Approximate values from a learned model for real and hypothetical materials

| Crystal | Symmetry | Case | Theory | Lattice thermal conductivity (c) [W/(m K)] |
|---|---|---|---|---|
| monoclinic LiAg$_{2}$VO$_{4}$ | Cc, no. 9 | calculated at 300 K | ML-DFT (r2SCAN) | 0.99 |
| Mg2CrTeO8 | Cmmm | 300 K | ML-DFT (r2SCAN) | 26.4 |
| monoclinic SrSnV$_{2}$MoO$_{11}$ | Cc, no. 9 | calculated at 300 K | ML-DFT (r2SCAN) | 1.15 |
| Zn2InCuSn6S13 | I-4 | at 300 K | ML-DFT (r2SCAN) | 1.49 |
| monoclinic LiSmO$_{2}$ | P2$_{1}$/c, no. 14 | calculated at 300 K | ML-DFT (r2SCAN) | 2.89 |
| triclinic La$_{3}$YZr$_{4}$Bi$_{8}$Pt$_{8}$ | P1, no. 1 | calculated at 300 K | ML-DFT (r2SCAN) | 2.65 |
| orthorhombic Ba$_{4}$Te$_{3}$S | Pmmm, no. 47 | calculated at 300 K | ML-r2SCAN+rVV10 | 2.79 |
| MgF2 | R-3m | at 300 K | ML-r2SCAN+rVV10 | 10.5 |
| hexagonal lanthanum fluoride | P6$_{3}$/m, no. 176 | calculated at 300 K | ML-DFT (r2SCAN) | 5.6 |
| hexagonal Sn$_{2}$N$_{2}$S | P6$_{3}$/mmc, no. 194 | calculated at 300 K | ML-DFT (r2SCAN) | 14.6 |
| monoclinic RbLiCl$_{2}$ | C2/c, no. 15 | calculated at 300 K | ML-r2SCAN+rVV10 | 0.75 |
| monoclinic Co$_{2}$Ge$_{2}$O$_{7}$ | P2$_{1}$, no. 4 | calculated at 300 K | ML-DFT (r2SCAN) | 10.9 |
| trigonal Mg$_{3}$Te$_{2}$S | P3m1, no. 156 | calculated at 300 K | ML-r2SCAN+rVV10 | 6.4 |
| rhombohedral K$_{4}$ZnP$_{2}$ | R-3m, no. 166 | calculated at 300 K | ML-r2SCAN+rVV10 | 1.47 |
| rhombohedral Ca$_{6}$LaTi$_{10}$Cr$_{2}$Se$_{6}$O$_{24}$ | R3, no. 146 | calculated at 300 K | ML-r2SCAN+U | 3.20 |
| Cd3SeS2 | Fdd2 | at 300 K | ML-r2SCAN+rVV10 | 4.3 |
| monoclinic Li$_{3}$Y$_{2}$BiSe$_{6}$ | C2/m, no. 12 | calculated at 300 K | ML-r2SCAN+rVV10 | 1.08 |
| monoclinic Ca$_{2}$HfGa$_{7}$SbSe$_{24}$ | C2, no. 5 | calculated at 300 K | ML-DFT (r2SCAN) | 0.63 |
| triclinic Ga$_{16}$Al$_{16}$As$_{31}$P | P-1, no. 2 | calculated at 300 K | ML-DFT (r2SCAN) | 28.0 |
| orthorhombic SrGeOS$_{2}$ | P2$_{1}$2$_{1}$2$_{1}$, no. 19 | calculated at 300 K | ML-DFT (r2SCAN) | 1.25 |
| CdGa4As4S | R3m | at 300 K | ML-r2SCAN+rVV10 | 10.2 |
| rhombohedral Ba$_{7}$Ge(BO$_{3}$)$_{6}$ | R-3, no. 148 | calculated at 300 K | ML-DFT (r2SCAN) | 1.37 |
| tetragonal LaTe$_{2}$O$_{4}$I | P4/mmm, no. 123 | calculated at 300 K | ML-DFT (r2SCAN) | 1.27 |
| trigonal AgPd$_{2}$S$_{3}$ | P-3m1, no. 164 | calculated at 300 K | ML-DFT (r2SCAN) | 0.78 |
| orthorhombic YLiHfS$_{4}$ | Imma, no. 74 | calculated at 300 K | ML-DFT (r2SCAN) | 3.8 |
| trigonal terbium tantalate | P-31m, no. 162 | calculated at 300 K | ML-DFT (r2SCAN) | 6.1 |
| monoclinic Mg$_{4}$WMoO$_{8}$ | C2/m, no. 12 | calculated at 300 K | ML-r2SCAN+U | 11.0 |
| monoclinic NdHo$_{3}$Se$_{6}$ | P2$_{1}$/m, no. 11 | calculated at 300 K | ML-DFT (r2SCAN) | 2.27 |
| triclinic Ga$_{3}$BiO$_{6}$ | P-1, no. 2 | calculated at 300 K | ML-DFT (r2SCAN) | 3.00 |
| monoclinic phosphorus pentoxide | C2/c, no. 15 | calculated at 300 K | ML-DFT (r2SCAN) | 14.0 |
| scheelite erbium orthovanadate | - | calculated at 300 K | ML-DFT (r2SCAN) | 5.5 |
| tetragonal TaTm$_{3}$S$_{8}$ | P-42m, no. 111 | calculated at 300 K | ML-r2SCAN+rVV10 | 1.72 |